ZnSeTe (37.5% Te)/Hg<sub>0.375</sub>Zn<sub>0.0625</sub>Mg<sub>0.5625</sub>Se, (001) orientation, at the in-plane lattice constant of Cd<sub>0.375</sub>Mg<sub>0.625</sub>Se by ML-HSE06+SOC (remark: this method failed a lab check) -> hole barrier from ZnSe<sub>0.625</sub>Te<sub>0.375</sub> into Hg<sub>0.375</sub>Zn<sub>0.0625</sub>Mg<sub>0.5625</sub>Se 0.70 eV
SiGe (12.5% Ge)/Sn, (110) orientation, at the in-plane lattice constant of Si<sub>0.03125</sub>Ge<sub>0.96875</sub> by ML-HSE06+SOC (remark: this method failed a lab check) -> hole barrier from Si<sub>0.875</sub>Ge<sub>0.125</sub> into Sn -0.76 eV
InAsSb (18.75% Sb)/In<sub>0.0625</sub>Al<sub>0.4375</sub>Ga<sub>0.5</sub>Sb, (001) orientation, at the in-plane lattice constant of InP by ML-HSE06+SOC (remark: this method failed a lab check) -> hole barrier from InAs<sub>0.8125</sub>Sb<sub>0.1875</sub> into In<sub>0.0625</sub>Al<sub>0.4375</sub>Ga<sub>0.5</sub>Sb -0.30 eV
InGaP (68.75% In)/InAlP (12.5% In), (001) orientation, at the in-plane lattice constant of GaAs by ML-HSE06+SOC (remark: this method failed a lab check) -> hole barrier from In<sub>0.6875</sub>Ga<sub>0.3125</sub>P into In<sub>0.125</sub>Al<sub>0.875</sub>P 0.43 eV
In0.75Ga0.25As0.75Sb0.25/AlAs0.375Sb0.625 on InAs(110) by ML-HSE06+SOC (remark: this method failed a lab check) -> hole barrier from In<sub>0.75</sub>Ga<sub>0.25</sub>As<sub>0.75</sub>Sb<sub>0.25</sub> into AlAs<sub>0.375</sub>Sb<sub>0.625</sub> 0.17 eV
In0.5Al0.5As/AlSb on CdS0.6875Se0.3125(110) by ML-HSE06+SOC (remark: this method failed a lab check) -> hole barrier from In<sub>0.5</sub>Al<sub>0.5</sub>As into AlSb -0.70 eV
Zn0.125Cd0.875S0.125Se0.875/In0.5Ga0.5As on GaSb(001) by ML-HSE06+SOC (remark: this method failed a lab check) -> hole barrier from Zn<sub>0.125</sub>Cd<sub>0.875</sub>S<sub>0.125</sub>Se<sub>0.875</sub> into In<sub>0.5</sub>Ga<sub>0.5</sub>As -0.93 eV
Al0.1875Ga0.8125As0.25Sb0.75/In0.3125Al0.6875As0.8125Sb0.1875 on InP(001) by ML-HSE06+SOC (remark: this method failed a lab check) -> hole barrier from Al<sub>0.1875</sub>Ga<sub>0.8125</sub>As<sub>0.25</sub>Sb<sub>0.75</sub> into In<sub>0.3125</sub>Al<sub>0.6875</sub>As<sub>0.8125</sub>Sb<sub>0.1875</sub> 0.69 eV
AlAs<sub>0.5</sub>P<sub>0.25</sub>Sb<sub>0.25</sub>/InAlP (50% In), (001) orientation, at the in-plane lattice constant of Ge by ML-HSE06+SOC (remark: this method failed a lab check) -> hole barrier from AlAs<sub>0.5</sub>P<sub>0.25</sub>Sb<sub>0.25</sub> into In<sub>0.5</sub>Al<sub>0.5</sub>P 0.62 eV
Zn0.3125Cd0.6875Se/In0.375Ga0.625As on InP(001) by ML-HSE06+SOC (remark: this method failed a lab check) -> hole barrier from Zn<sub>0.3125</sub>Cd<sub>0.6875</sub>Se into In<sub>0.375</sub>Ga<sub>0.625</sub>As -0.83 eV
In<sub>0.0625</sub>Al<sub>0.9375</sub>As<sub>0.8125</sub>P<sub>0.1875</sub>/AlAsP (43.75% P), (001) orientation, at the in-plane lattice constant of GaAs by ML-HSE06+SOC (remark: this method failed a lab check) -> hole barrier from In<sub>0.0625</sub>Al<sub>0.9375</sub>As<sub>0.8125</sub>P<sub>0.1875</sub> into AlAs<sub>0.5625</sub>P<sub>0.4375</sub> 0.13 eV
Si0.59375Ge0.40625/In0.5Al0.3125Ga0.1875P on Si0.84375Ge0.15625(110) by ML-HSE06+SOC (remark: this method failed a lab check) -> hole barrier from Si<sub>0.59375</sub>Ge<sub>0.40625</sub> into In<sub>0.5</sub>Al<sub>0.3125</sub>Ga<sub>0.1875</sub>P 0.54 eV
GaAs0.6875P0.3125/In0.25Al0.25Ga0.5As0.8125Sb0.1875 on GaAs(001) by ML-HSE06+SOC (remark: this method failed a lab check) -> hole barrier from GaAs<sub>0.6875</sub>P<sub>0.3125</sub> into In<sub>0.25</sub>Al<sub>0.25</sub>Ga<sub>0.5</sub>As<sub>0.8125</sub>Sb<sub>0.1875</sub> -0.37 eV
In<sub>0.875</sub>Al<sub>0.0625</sub>Ga<sub>0.0625</sub>Sb/InGaSb (81.25% In), (001) orientation, at the in-plane lattice constant of In<sub>0.8125</sub>Al<sub>0.1875</sub>Sb by ML-HSE06+SOC (remark: this method failed a lab check) -> hole barrier from In<sub>0.875</sub>Al<sub>0.0625</sub>Ga<sub>0.0625</sub>Sb into In<sub>0.8125</sub>Ga<sub>0.1875</sub>Sb -0.03 eV
In<sub>0.125</sub>Al<sub>0.6875</sub>Ga<sub>0.1875</sub>N/ZnO, (0001) orientation, at the in-plane lattice constant of Cd<sub>0.1875</sub>Zn<sub>0.8125</sub>O by ML-HSE06+SOC (remark: this method failed a lab check) -> hole barrier from In<sub>0.125</sub>Al<sub>0.6875</sub>Ga<sub>0.1875</sub>N into ZnO -0.26 eV
In0.625Ga0.375As/In0.25Ga0.75As0.25Sb0.75 on InP(001) by ML-HSE06+SOC (remark: this method failed a lab check) -> hole barrier from In<sub>0.625</sub>Ga<sub>0.375</sub>As into In<sub>0.25</sub>Ga<sub>0.75</sub>As<sub>0.25</sub>Sb<sub>0.75</sub> -0.70 eV
Zn0.125Mg0.875S0.6875Se0.3125/AlAs0.6875P0.1875Sb0.125 on GaAs(001) by ML-HSE06+SOC (remark: this method failed a lab check) -> hole barrier from Zn<sub>0.125</sub>Mg<sub>0.875</sub>S<sub>0.6875</sub>Se<sub>0.3125</sub> into AlAs<sub>0.6875</sub>P<sub>0.1875</sub>Sb<sub>0.125</sub> -1.94 eV
Si<sub>0.25</sub>Ge<sub>0.65625</sub>Sn<sub>0.09375</sub>/SiSn (6.25% Sn), (110) orientation, at the in-plane lattice constant of Ge by ML-HSE06+SOC (remark: this method failed a lab check) -> hole barrier from Si<sub>0.25</sub>Ge<sub>0.65625</sub>Sn<sub>0.09375</sub> into Si<sub>0.9375</sub>Sn<sub>0.0625</sub> 0.45 eV
Al<sub>0.5</sub>Ga<sub>0.5</sub>As<sub>0.4375</sub>P<sub>0.5625</sub>/InGaAs (37.5% In), (001) orientation, at the in-plane lattice constant of GaAs by ML-HSE06+SOC (remark: this method failed a lab check) -> hole barrier from Al<sub>0.5</sub>Ga<sub>0.5</sub>As<sub>0.4375</sub>P<sub>0.5625</sub> into In<sub>0.375</sub>Ga<sub>0.625</sub>As -0.60 eV
InP/InAlAs (56.25% In), (001) orientation, at the in-plane lattice constant of InAs by ML-HSE06+SOC (remark: this method failed a lab check) -> hole barrier from InP into In<sub>0.5625</sub>Al<sub>0.4375</sub>As -0.15 eV
In<sub>0.8125</sub>Ga<sub>0.1875</sub>As<sub>0.6875</sub>P<sub>0.3125</sub>/In<sub>0.4375</sub>Al<sub>0.5625</sub>As<sub>0.875</sub>Sb<sub>0.125</sub>, (001) orientation, at the in-plane lattice constant of InP by ML-HSE06+SOC (remark: this method failed a lab check) -> hole barrier from In<sub>0.8125</sub>Ga<sub>0.1875</sub>As<sub>0.6875</sub>P<sub>0.3125</sub> into In<sub>0.4375</sub>Al<sub>0.5625</sub>As<sub>0.875</sub>Sb<sub>0.125</sub> 0.02 eV
AlAsP (25% P)/AlAsSb (12.5% Sb), (001) orientation, at the in-plane lattice constant of InP by ML-HSE06+SOC (remark: this method failed a lab check) -> hole barrier from AlAs<sub>0.75</sub>P<sub>0.25</sub> into AlAs<sub>0.875</sub>Sb<sub>0.125</sub> -0.19 eV
Al<sub>0.6875</sub>Ga<sub>0.3125</sub>P<sub>0.375</sub>Sb<sub>0.625</sub>/InGaAs (37.5% In), (001) orientation, at the in-plane lattice constant of AlAs<sub>0.9375</sub>P<sub>0.0625</sub> by ML-HSE06+SOC (remark: this method failed a lab check) -> hole barrier from Al<sub>0.6875</sub>Ga<sub>0.3125</sub>P<sub>0.375</sub>Sb<sub>0.625</sub> into In<sub>0.375</sub>Ga<sub>0.625</sub>As 0.24 eV
Al0.1875Ga0.8125As/In0.5625Ga0.4375As0.1875P0.8125 on GaAs(001) by ML-HSE06+SOC (remark: this method failed a lab check) -> hole barrier from Al<sub>0.1875</sub>Ga<sub>0.8125</sub>As into In<sub>0.5625</sub>Ga<sub>0.4375</sub>As<sub>0.1875</sub>P<sub>0.8125</sub> 0.19 eV